## rhombohedral Ce₆ZnS₁₂ (R3̄)
ML-r²SCAN+rVV10 results
formation energy: -2.02 eV per atom

## orthorhombic Sr₃GaP₃ (Cmce)
ML-r²SCAN+rVV10 results
formation energy: -1.20 eV per atom